Sc₄TiO₈ (C2/m, no. 12), titanium interstitial (Tiᵢ), in the growth environment that most promotes this defect | ML-r2SCAN with HSE06 band edges (remark: further charges may be stable) | formation energy for EF in the middle of the band gap -2.7 eV
(0 0 1) Cr₈C₃N₄ surface (C2/m, no. 12) | an ML model of the study of adsorption in HSE06+D4 (starting from r2SCAN+rVV10's structures) | H adsorption energy (HSE06+D4) -0.5 eV
SnCa₃S₄ (P6₃/mmc, no. 194) | ML-r2SCAN and r2SCAN+rVV10 | static dielectric constant 28
amorphous aluminum lanthanum oxynitride (La/(Al+La) = 0.08, N/(N+O) = 0.41) | ML-r2SCAN+rVV10 (remark: a learned potential made the glass) | material density 3.5 g/cm3